Estimated by a model fitted to DFT

α-aluminum oxide (R-3c), complex of interstitial Ni and interstitial N
functional: ML-HSE06 hybrid DFT
remark: shallow levels aren't counted
trap depth E_c − E_t (4+/3+): 7.61 eV

diamond cubic silicon, complex of interstitial Mn and interstitial Cr
functional: surrogate HSE06 hybrid DFT
remark: shallow levels aren't counted
trap depth E_c − E_t (2+/+): 0.77 eV

4H-SiC (P63mc), Ag on C's site next to interstitial Mn
functional: surrogate HSE06 hybrid DFT
remark: shallow levels aren't counted
trap depth E_c − E_t (2+/+): 2.32 eV

HfO2 (Pca21), Sn on Hf's site next to interstitial Hf
functional: ML-HSE06 hybrid DFT
remark: shallow levels aren't counted
trap depth E_c − E_t (−/2−): 1.02 eV